formula  method  Schottky barrier Φn [eV]
CoAl(110) in contact with ZrO2(111) (baddeleyite type)  ML-r2SCAN+rVV10 with HSE06 band edges  1.3
Ir(111) in contact with fluorite-type SrF2(111)  ML-r2SCAN+rVV10 with HSE06 band edges  4.3
Ru(0001) in contact with orthorhombic perovskite-type NaTaO3(010)  ML-r2SCAN+rVV10 with HSE06 band edges  0.5
CuPd(110) in contact with scheelite-type LiYF4(101)  ML-r2SCAN+rVV10 with HSE06 band edges  4.6